The numbers that follow are not calculations or measurements: all are machine-learned estimates of what the specified method would give. Some random noise has been added.

For the interfacial segregation energy (energy at the preferred interface site, taking the semiconductor interior as zero) of the P_Ge substitutional defect at the plane of contact between HfGe₂ (C49) and Ge(001) (remark: an idealized interface), surrogate DFT (r2SCAN) yields -2.3 eV.
For the carbon interstitial at the interface between Al₂Hf₂O₇ and Si(001) (remark: an idealized interface; a learned potential made the glass), the surrogate DFT (r2SCAN) bulk-to-interface transfer energy (dopant energy at the best interface site minus that in the semiconductor) is about -0.47 eV.
Evaluating the interfacial segregation energy (energy at the preferred interface site, taking the semiconductor interior as zero) for the Zr_i defect located at the SiGe(001)/Yb₃Ge₅ boundary (remark: an idealized interface) with surrogate DFT (r2SCAN) gives -1.6 eV.
What does surrogate DFT (r2SCAN) give for the segregation energy (best interface site versus semiconductor bulk, negative values favour pile-up) of TiAl₂ on Si(110) with one nitrogen atom in an interstitial position at the interface (remark: an idealized interface)? about -2.9 eV.
What does surrogate DFT (r2SCAN) give for the dopant segregation energy (best interface site relative to the semiconductor interior, negative if the interface is preferred) of the RhGa/Si(001) interface with a single bismuth atom replacing Si (remark: an idealized interface)? -1.00 eV.
Going by surrogate DFT (r2SCAN), the interfacial dopant segregation energy for the Zn_Si substitutional defect located at the Si(111)/Fe₃Si boundary (remark: an idealized interface) should be -1.5 eV.
The surrogate DFT (r2SCAN) best-site segregation energy for substitutional gallium on the Si site at the interface that Si(110) forms with Al (remark: an idealized interface) is about -1.0 eV.
For reference, the surrogate DFT (r2SCAN) interface segregation energy for interstitial platinum at the interface between Y₃Si₅ and Ge(111) (remark: an idealized interface) is -4.7 eV.
Checked the surrogate DFT (r2SCAN) interface segregation energy (referenced to the dopant inside the semiconductor, negative if the best interface site attracts it) for an interface between Cr₃Ge and SiGe(001) containing substitutional bismuth on the Si site (remark: an idealized interface) and got about -1.7 eV.
For the interface segregation energy for interstitial palladium where Na (bcc) meets SiGe(110) (remark: an idealized interface), the surrogate DFT (r2SCAN) value is -1.1 eV.
Estimated segregation energy for an extra ruthenium atom between lattice sites located at the Si(001)/Ga₀.₇La₀.₃O₁.₅ boundary (remark: an idealized interface; a learned potential made the glass) (surrogate DFT (r2SCAN)): about -0.4 eV.
